A fitted model's guesses for possibly hypothetical materials

At the ML-DFT-r2SCAN level, a neutral O vacancy in Na3Nb2O4 in P-3m1 (O-rich) shows an E<sub>f</sub> of 5.92 eV.

According to ML-DFT-r2SCAN, a neutral B vacancy in B5Sb3Te3 in Pmm2 (B-rich) has an E<sub>f</sub> of 0.97 eV.

At the ML-DFT-r2SCAN level, a neutral S monovacancy (V<sub>S</sub>) in triclinic C<sub>10</sub>H<sub>12</sub>N<sub>2</sub>O<sub>3</sub>S in P-1 (S-rich) shows an E<sub>f</sub> of 1.20 eV.

At the ML-DFT-r2SCAN level, a neutral Sn monovacancy (V<sub>Sn</sub>) in tetragonal Ba<sub>3</sub>In<sub>4</sub>Sn<sub>8</sub>Ir<sub>4</sub> in P4/nmm (Sn-rich) shows an E<sub>f</sub> of 1.10 eV.

According to ML-r²SCAN+U, a neutral O monovacancy (V<sub>O</sub>) in orthorhombic Li<sub>2</sub>Mn<sub>2</sub>Si<sub>2</sub>O<sub>7</sub> in Ama2 (O-rich) has an E<sub>f</sub> of 5.73 eV.

According to ML-DFT-r2SCAN, a neutral O vacancy in AlAs2O6 in P63 (O-rich) has an E<sub>f</sub> of 2.30 eV.

According to ML-DFT-r2SCAN, a neutral Si monovacancy (V<sub>Si</sub>) in tetragonal Th<sub>4</sub>Zr<sub>4</sub>Si<sub>7</sub>Ge in P4mm (Si-rich) has an E<sub>f</sub> of 1.70 eV.

At the ML-DFT-r2SCAN level, a neutral H monovacancy (V<sub>H</sub>) in monoclinic C<sub>5</sub>H<sub>12</sub>N<sub>2</sub>O<sub>3</sub> in P2/c (H-rich) shows an E<sub>f</sub> of 1.98 eV.

At the ML-DFT-r2SCAN level, a neutral C monovacancy (V<sub>C</sub>) in tetragonal Co<sub>2</sub>RuZnC in P4/mmm (C-rich) shows an E<sub>f</sub> of 0.14 eV.

At the ML-DFT-r2SCAN level, a neutral S vacancy in AgCuIn2S4 in I-42m (S-rich) shows an E<sub>f</sub> of 2.15 eV.

At the ML-HSE06+D3 level, a neutral Se vacancy in LaGeSe3 in P-31c (Se-rich) shows an E<sub>f</sub> of 2.00 eV.

At the ML-DFT-r2SCAN level, a neutral Si vacancy in YTc3Si2 in Cccm (Si-rich) shows an E<sub>f</sub> of 3.76 eV.

At the ML-DFT-r2SCAN level, a neutral Bi monovacancy (V<sub>Bi</sub>) in cubic Sc<sub>6</sub>CBi<sub>2</sub> in Fm-3m (Bi-rich) shows an E<sub>f</sub> of 3.63 eV.

At the ML-DFT-r2SCAN level, a neutral Ge monovacancy (V<sub>Ge</sub>) in hexagonal germanium carbide in P6<sub>3</sub>mc (Ge-rich) shows an E<sub>f</sub> of 5.59 eV.

At the ML-DFT-r2SCAN level, a neutral Sr monovacancy (V<sub>Sr</sub>) in trigonal Sr<sub>3</sub>Ag<sub>4</sub>Zn<sub>2</sub>As<sub>6</sub> in P31m (Sr-rich) shows an E<sub>f</sub> of 4.52 eV.

At the ML-r²SCAN+rVV10 level, a neutral La monovacancy (V<sub>La</sub>) in monoclinic Na<sub>3</sub>La<sub>2</sub>ScSe<sub>6</sub> in C2/m (La-rich) shows an E<sub>f</sub> of 8.67 eV.